Machine-learning estimates for known or invented materials (not first-principles results)

Ni₇HfP₂ in No. 139 was studied in ML-r2SCAN, where its plasma frequency equals 3.45 eV. Within ML-r2SCAN, ZnRh₄NbSc₂ in No. 187 is found to have a plasma frequency of 3.46 eV. Cu₃Pr₄As₄P in No. 38 was studied in ML-r2SCAN, where its plasma frequency equals 1.47 eV. Ru₂Sn₄Cu₅Al₂Sc₂ in No. 8 was studied in an ML model of the bands' velocities (r2SCAN, with PBEsol's spin-orbit correction), where its plasma energy in r2SCAN equals 3.09 eV. Within ML-r2SCAN, BiHf in No. 63 is found to have a plasma frequency of 2.74 eV. Ti₃CrSe₆ in No. 148 was studied in ML-r2SCAN, where its plasma frequency equals 1.80 eV. Within ML-r2SCAN, MoNb₂Y₂CaC₆ in No. 121 is found to have a plasma frequency of 2.65 eV. Within ML-r2SCAN, Rh₄Fe₃Mn in No. 123 is found to have a plasma frequency of 4.59 eV.